Properties predicted by machine learning.

1. Mn5Te (Cmmm): ML-r²SCAN ρλ product along the best axis 12.4 ×10⁻¹⁶ Ω m²